Estimates, from a fitted model

# ML-estimated bulk modulus K [GPa]; ML-estimated microhardness [GPa]; ML-estimated volume per atom [Å³]; ML-estimated melting temperature T_m [K]; ML-estimated Debye temperature [kelvin]
Tl₁.₆Cd₀.₄Mn₂O₇: 200 8.8 11.25 1400 375
Cr₀.₉₈V₀.₀₂: 150 6.0 11.98 2100 618
CrK₄SbSe₆: 19 1.25 30.3 930 165
Si7Ru3: 190 11.5 13.72 1800 591
Tb0.9Gd0.1: 40 0.69 31.7 1500 169
Ir₂Pr₂Se₇: 90 3.50 22.0 1600 236
LaCrP3: 110 6.2 18.23 1600 387
Co0.95Ti0.05F: 110 3.59 11.42 1300 386
Fe1.67Mg0.33SiO4: 150 7.6 10.67 1600 557
Mn₀.₀₄₆Fe₀.₈₇₄As: 110 5.8 14.24 1200 384
K₂O₇S₃: 16 1.20 17.26 490 238
Mg₀.₂₆Fe₀.₇₄O: 150 5.9 9.99 1800 539
K₀.₂Na₁.₈MgC₂O₆: 66 2.79 10.84 1000 513
NdMnAsO₀.₈₂F₀.₁₈: 76 4.42 18.43 1700 284
In₀.₀₅₃₆Ir₀.₆₁₆₄Se₂: 77 3.95 20.7 1300 236
Sr(RhSi)2: 90 6.9 17.61 1900 353
EuMnS₃: 66 3.00 20.4 1400 288
KYS3: 37 2.11 25.8 1200 267
Al(CoB)2: 200 10.3 9.02 1600 684
AlFe₂Ge₂: 130 6.2 13.82 1200 439
Cu₂Nb: 170 4.63 13.66 1400 381
monoclinic Ga₄Nb₃ (C2/m): 150 6.7 16.41 1600 392
tetragonal Zr₂.₇₈Co₂Sn₀.₂₂ (P4₂/mnm): 130 8.5 17.44 1500 300
rhombohedral GeO₄Sr₂ (R-3): 90 4.98 15.27 2000 387
Al0.38Sc0.62O2H: 120 7.5 9.06 1400 695
Dy0.97Yb0.03CrB4: 220 24.5 9.85 2400 798
As₃BH₁₈: 7.8 1.00 10.95 250 237
Os0.01Ru0.99: 330 3.23 13.60 2500 549
OsPrRh: 160 5.5 18.58 1700 188
Ho0.9Tm0.1B4: 180 24.8 10.10 3000 704
Hg₀.₉₄Zn₀.₀₆Te: 44 0.374 33.3 900 140
NaSe₃: 17 0.70 26.6 580 176